Calculated results with some random noise added

Calculations on the F_O-V_O pair in rhombohedral LaAlO3 with approximate HSE06 yield a complex binding energy, F_O(+1) + v_O(+2) → F_O–v_O(+3) of -0.24 eV.
With approximate HSE06, we obtain for a vacant O site and a single Hf vacancy on neighbouring sites in ferroelectric orthorhombic HfO2 (remark: the host may rearrange around v_Hf–v_O(+2); a lower state of v_Hf–v_O(+2) may be missing; v_Hf(0) can rearrange into a lower defect; the host may rearrange around v_Hf(0); v_Hf can rearrange into a lower defect) a binding energy of the pair in charge state +2 of 1.95 eV.
Calculations on a complex of Ca substituting for Al and Li replacing an Al atom in w-AlN with approximate HSE06 yield a pair binding energy (Ca_Al(-1) + Li_Al(-1) → Ca_Al–Li_Al(-2)) of 0.28 eV.
Calculations on the Ge_Si-V_Si pair in alpha-quartz SiO2 (P3221) with approximate HSE06 (remark: a lower state of Ge_Si–v_Si(+1) may be missing; Ge_Si–v_Si can rearrange into a lower defect) yield an association energy for Ge_Si(0) + v_Si(0) + h⁺ → Ge_Si–v_Si(+1) of 1.89 eV.
Calculations on Cd on the Ga sublattice in the first coordination shell of substitutional As on the N site in α-GaN with approximate HSE06 (remark: As_N–Cd_Ga(+3) can rearrange into a lower defect; As_N–Cd_Ga can rearrange into a lower defect) yield a binding energy for E_F pinned at the valence band's top of 1.96 eV.
Calculations on Ru_int, q = +2 in BN (F-43m) (zinc-blende) with approximate r2SCAN yield an activation energy for migration (in all three dimensions) of 3.65 eV.
Calculations on C at a site normally held by As and the C_As substitutional defect on neighbouring sites in zinc-blende AlAs (F-43m) with approximate HSE06 yield a binding energy evaluated at the valence band's top of -0.55 eV.
Calculations on interstitially diffusing O, q = 0 in 4H-SiC with approximate r2SCAN yield a migration energy (within the (0 0 1) plane) of 3.02 eV.
With approximate HSE06, we obtain for silicon in place of one lanthanum atom paired with zirconium in place of one lanthanum atom in hexagonal La2O3 (P-3m1) an association energy for Si_La(+1) + Zr_La(+1) → Si_La–Zr_La(+2) of 0 eV.
With approximate HSE06, we obtain for the O vacancy immediately neighbouring substitutional Ge on the Ga site in beta-Ga2O3 a binding energy with the Fermi level at the conduction band's bottom of 0.51 eV.
Calculations on a complex of La in place of one Zr atom and a Mg_Zr substitution in monoclinic ZrO2 with approximate HSE06 (remark: the host may rearrange around La_Zr–Mg_Zr(0)) yield an energy released by the reaction La_Zr(0) + Mg_Zr(0) → La_Zr–Mg_Zr(0) of 1.19 eV.
Calculations on Ga on the As site paired with a Si_As substitution in zinc-blende GaAs with approximate HSE06 yield a fixed-charge binding energy for Ga_As(0) + Si_As(-1) → Ga_As–Si_As(-1) of 0.34 eV.